Surrogate-model predictions

ML-predicted r2SCAN+rVV10 run on Si-terminated RuSi(111) (caesium chloride type) with a Sr(111) overlayer (remark: this method has passed no lab check, and failed one on pairs that react) finished: work of separation = 2.7 J/m²
ML-predicted r2SCAN+rVV10 run on HoTl(110)/ZnSnF6(01-12) interface (remark: this method failed a lab check: work of separation) finished: work of separation = 2.8 J/m²